Estimates for ideal, clean interfaces

With ML-predicted r2SCAN+rVV10, we obtain for MgPd(110) [Pm-3m] on top of GaSb(100) [F-43m] (remark: this method failed a lab check: work of separation) an interface separation energy of 1.77 J/m². With ML-predicted r2SCAN+rVV10, we obtain for HfH<sub>2</sub>(112) [I4/mmm] on top of YOF(0001) [R-3m] (remark: this method failed a lab check: work of separation) an interface separation energy of 1.2 J/m². Calculations on SnSe(010) [Cmcm]/cubic Tl₂PtCl₆(100) with ML-predicted r2SCAN+rVV10 yield an interface separation energy of 0.29 J/m². Calculations on YGa<sub>2</sub>(10-11) [P6/mmm] on top of Ta<sub>2</sub>C(0001) [P-3m1] with ML-predicted r2SCAN+rVV10 yield an interface separation energy of 3.62 J/m². With ML-predicted r2SCAN+rVV10, we obtain for Cu<sub>6</sub>Sn<sub>5</sub>(001) [C2/c] on top of Gd<sub>3</sub>GaO<sub>6</sub>(110) [Cmc2<sub>1</sub>] (remark: this method failed a lab check: work of separation) an interface separation energy of 0.94 J/m². Calculations on OsAl<sub>2</sub>(110) [I4/mmm] on top of GeO<sub>2</sub>(100) [P4<sub>2</sub>/mnm] with ML-predicted r2SCAN+rVV10 yield an interface separation energy of 1.74 J/m². Calculations on BaWO<sub>4</sub>(112) [I4<sub>1</sub>/a] on top of AlP(100) [F-43m] with ML-predicted r2SCAN+rVV10 yield an interface separation energy of 1.22 J/m². With ML-predicted r2SCAN+rVV10, we obtain for Pna21 ZnSiN2(120) on R-3m LiRhO2(0001) an interface separation energy of 1.31 J/m². Calculations on Pt(111) on B-ended W2B(001) (CuAl2 structure) with ML-predicted r2SCAN+rVV10 (remark: this method has passed no lab check, and failed one on pairs that react) yield a work of interfacial separation per unit area of 4.5 J/m². Calculations on P63/mmc Pt2B(10-10) on P-3m1 Sc2C(0001) with ML-predicted r2SCAN+rVV10 yield an interface separation energy of 4.35 J/m². With ML-predicted r2SCAN+rVV10, we obtain for Nb<sub>3</sub>Al<sub>2</sub>C(100) [P4<sub>1</sub>32] on top of VP(10-10) [P6<sub>3</sub>/mmc] an interface separation energy of 3 J/m². With ML-predicted r2SCAN+rVV10, we obtain for Sr(10-10) [P6<sub>3</sub>/mmc] on top of PtCoO<sub>2</sub>(0001) [R-3m] an interface separation energy of 4.57 J/m². With ML-predicted r2SCAN+rVV10, we obtain for CoSn(10-10) [P6/mmm] on top of TlInSe<sub>2</sub>(110) [I4/mcm] (remark: this method failed a lab check: work of separation) an interface separation energy of 1.4 J/m². Calculations on Tc(10-10) [P6<sub>3</sub>/mmc] on top of VB(001) [Cmcm] with ML-predicted r2SCAN+rVV10 yield an interface separation energy of 5.75 J/m². With ML-predicted r2SCAN+rVV10, we obtain for Ta<sub>2</sub>Ni(110) [I4/mcm] on top of ScPO<sub>4</sub>(110) [I4<sub>1</sub>/amd] (remark: this method failed a lab check: work of separation) an interface separation energy of 1.67 J/m². Calculations on HfSi(001) [Pnma] on top of CoGe(001) [C2/m] with ML-predicted r2SCAN+rVV10 yield an interface separation energy of 3.47 J/m².